1. amorphous Ti0.89Si0.11O0.82N0.79: ML-r²SCAN (remark: a learned potential made the glass) DC dielectric constant 32.1
2. amorphous Al2O3–HfO2–MgO (37.9 mol% Al2O3, 37.2 mol% HfO2, 24.8 mol% MgO): ML-r²SCAN (remark: a learned potential made the glass) DC dielectric constant 11.8
3. amorphous Zn50As12Sb23Se15 (at.%): ML-r²SCAN (remark: a learned potential made the glass) DC dielectric constant 21.0
4. amorphous In2O3–ZnO–TiO2 (28.2 mol% In2O3, 43.6 mol% ZnO, 28.2 mol% TiO2): ML-r²SCAN (remark: a learned potential made the glass) DC dielectric constant 18.0